At the ML-r2SCAN + spin-orbit coupling level, RbGaAl₂I₈ [R3̄, #148] shows a valence spin splitting of 0.00 meV.